Calculated results with some random noise added

{"compound": "polar orthorhombic hafnium oxide", "space_group": "Pca2_1, orthorhombic", "system": "nearest-neighbor Mg_{Hf}–V_{O} pair", "method": "approximate HSE", "remark": "the host may rearrange around Mg_Hf(0)", "association energy (neutral pair from neutral constituents, energy cost of separating the pair) [eV]": 7.1}
{"compound": "wurtzite GaN", "space_group": "P63mc", "system": "Cd on Ga's site next to Cd on Ga's site", "method": "approximate HSE", "association energy (Cd_{Ga}^-1 + Cd_{Ga}^0 -> (Cd_{Ga}–Cd_{Ga})^-1, energy cost of separating the pair) [eV]": 0.57}